compound	symmetry	method	ratio of absorption cross-section to particle volume for a small sphere suspended in water at wavelengths of 400 to 700 nm [μm²/μm³]
Bi$_2$MnLa$_6$	P-62m	ML-r2SCAN+rVV10	17.7
Y$_4$SbS$_2$	Cmcm	ML-r2SCAN+rVV10	24.0
Zn$_6$Hf$_5$Mg	Immm	ML-r2SCAN	13.8
Pt$_4$La$_2$Ca$_3$	P2$_1$/c	ML-r2SCAN	19.0
Al$_5$Ag$_7$Zr	Imm2	ML-r2SCAN	14.4
ordered Zr$_3$Al$_{2.25}$Ga$_{0.75}$Si$_2$Ir	C2	ML-r2SCAN	11.6
Ca2Rh3ErAu4	#115	ML-r2SCAN	18.3
Pt$_4$Mg$_5$Eu$_9$	P4/mmm	ML-r2SCAN	26.8
LaCuInC	P4/nmm	ML-r2SCAN	21.0
RhZn$_2$Ca	Cmcm	ML-r2SCAN	21.0
Sr8ErZn4Au14	P2/m	ML-r2SCAN	29.8
YCo$_3$SiNiSn$_2$	P-6m2	ML-r2SCAN	17.6
LaNi4P12	Im-3	ML-r2SCAN	10.6
Pd$_7$Ga$_3$ScLa$_4$	P-31m	ML-r2SCAN	21.0
Al$_5$Au$_6$Y	Fddd	ML-r2SCAN	14.1
FeWV$_6$	Cmmm	ML-r2SCAN	10.7
Hf9Zr3Ge15Au5	R3m	ML-r2SCAN	12.4
Bi$_2$Au$_9$Ce	R-3m	ML-r2SCAN	14.9
Y2Ir2Zn	Immm	ML-r2SCAN	14.8
YPd2Pt	P4/mmm	ML-r2SCAN	8.60
Y3SnN2	Pmmn	ML-r2SCAN+rVV10	18.1
Pd$_2$Mg$_5$La	Immm	ML-r2SCAN	27.2
Sr2MgNiIn6	P-3m1	ML-r2SCAN	15.7
Pd$_2$NiSb	Pbcm	ML-r2SCAN	19.5
Hf$_3$Si$_2$Co	P4/mmm	ML-r2SCAN	13.7
TaTi7Co4Re4	P-6m2	ML-r2SCAN	8.38
Pt$_3$Ni$_2$Sc$_{10}$La$_5$	P-31m	ML-r2SCAN	19.6
AuWIn$_2$	Cmmm	ML-r2SCAN	11.9
Ca2ZnSb2	Ibam	ML-r2SCAN+rVV10	6.08
Pd$_2$Mg$_3$La$_3$Si	P-6m2	ML-r2SCAN	19.6
LuPtZnSn	P1	ML-r2SCAN	14.4
Au$_2$AgEu	Pm	ML-r2SCAN	26.7